crystalline ZrC on amorphous Al2O3 was studied in ML-r²SCAN (remark: a learned potential made the glass), where its ideal work of separation with unrelaxed surfaces equals 1.63 J/m^2. largely disordered Ca3Zn on amorphous ZrO2 was studied in ML-r²SCAN (remark: a learned potential made the glass), where its ideal work of separation with unrelaxed surfaces equals 3.72 J/m^2.